Surrogate-model predictions

According to surrogate r2SCAN, Sn hopping between interstitial positions in zirconium oxide (ZrO$_{2}$) (P4$_{2}$/nmc) (tetragonal, charge state 0) has a migration barrier of 1.24 eV.

At the ML-r2SCAN level, Ar hopping between interstitial positions in yttrium oxide fluoride (YOF) (R$\bar{3}$m) (rhombohedral, charge state 0) shows a migration barrier of 1.33 eV.

According to surrogate HSE06, migration of the Cl$_{C}$–Va$_{C}$ pair in carborundum (SiC) (P6$_{3}$mc) (4H, charge state +1) has a migration barrier of 4.18 eV.

At the ML-estimated HSE06 level, P migration by the interstitial mechanism in WS2 (P63/mmc) (bulk 2H, charge +1) shows a migration barrier of 0.9 eV.

At the ML-r2SCAN level, Ge hopping between interstitial positions in cadmium(II) telluride (CdTe) (F$\bar{4}$3m) (zinc-blende, charge state -2) shows a migration barrier of 0.8 eV.

At the estimated r2SCAN level, Si migration by the interstitial mechanism in ZnS (F-43m) (zinc-blende, charge 0) shows a migration barrier of 0.81 eV.

At the ML-predicted r2SCAN level, Ga hopping between interstitial positions in disilicon dinitride oxide (Si$_{2}$N$_{2}$O) (Cmc2$_{1}$) (orthorhombic, charge state +3) shows a migration barrier of 0.73 eV.

At the surrogate HSE06 level, Au hopping between interstitial positions in zinc monoselenide (ZnSe) (F$\bar{4}$3m) (zinc-blende, charge state -1) shows a migration barrier of 0.78 eV.

According to surrogate r2SCAN, W hopping between interstitial positions in germanium oxide (GeO$_{2}$) (P3$_{1}$21) (α-quartz, charge state +4) has a migration barrier of 1.67 eV.

According to ML-predicted HSE06, As hopping between interstitial positions in beryllium monoxide (BeO) (P6$_{3}$mc) (wurtzite, charge state 0) has a migration barrier of 1.18 eV.

According to ML-HSE06, Pd migration by the interstitial mechanism in LaAlO3 (R-3c) (rhombohedral, charge +2) has a migration barrier of 2.24 eV.

According to estimated r2SCAN, Au migration by the interstitial mechanism in TiO2 (I41/amd) (anatase, charge -1) has a migration barrier of 1.06 eV.